Machine-learning estimates, not calculations

Compound & Space group & System & Functional & Result \\
\hline
C & Fd-3m & interstitial O diffusion, diamond-cubic, charge -2 & ML-r2SCAN & activation energy for migration 2.8 eV \\
BeO & - & Cl on the O site paired with a O vacancy [-1], wurtzite & estimated r2SCAN & migration energy 5.54 eV \\
Al2O3 & R-3c & P migration by the interstitial mechanism, corundum, charge +1 & surrogate HSE06 & energy barrier for diffusion (excluding formation) 1.87 eV \\
bixbyite Sc2O3 & - & Ge in interstitial configuration carrying total charge +4 & ML-estimated r2SCAN & migration barrier 2.07 eV \\
SiC & - & 0 state of vacancy-assisted Fe on C sites (with V_C), 4H & ML-predicted r2SCAN & activation energy for migration 4.32 eV \\
CaF2 & Fm-3m & mobile interstitial S in charge state -2, fluorite-type & estimated HSE06 & migration barrier 0.86 eV \\
SnO2 & - & mobile interstitial H in the -1 charge state, rutile & estimated r2SCAN & kinetic barrier to long-range diffusion 0.68 eV \\
YF3 & - & +4 state of Zr on interstitial sites, orthorhombic & ML-predicted HSE06 & migration enthalpy 2.28 eV \\
HfSiO4 & I41/amd & palladium migration by the interstitial mechanism, zircon-type, charge +1 & surrogate r2SCAN & migration barrier 0.5 eV \\
Y2O3 & Ia-3 & migration of interstitial Al, bixbyite, charge -1 & ML-predicted r2SCAN & migration barrier 1.36 eV \\
HfO2 & - & -3 state of vacancy-assisted P on Hf sites (with V_Hf), monoclinic & ML-HSE06 & kinetic barrier to long-range diffusion 2.91 eV \\
zinc-blende ZnTe & - & As_Te-V_Te pair [+2] & estimated r2SCAN & hopping barrier for long-range diffusion 1.36 eV \\
GaAs & F-43m & Hf_i in the +1 charge state, zinc-blende & surrogate r2SCAN & kinetic barrier to long-range diffusion 1.97 eV \\
GaSb & F-43m & Ru_int(0), zinc-blende & ML-predicted r2SCAN & hopping barrier for long-range diffusion 0.77 eV \\
TaN & P-6m2 & Ti_N bound to a nearest-neighbour N vacancy, WC-type & estimated r2SCAN & migration enthalpy 4.69 eV \\
zircon, ZrSiO4 & - & Pd in interstitial configuration in the +1 charge state & ML-r2SCAN & energy barrier for diffusion (excluding formation) 0.47 eV \\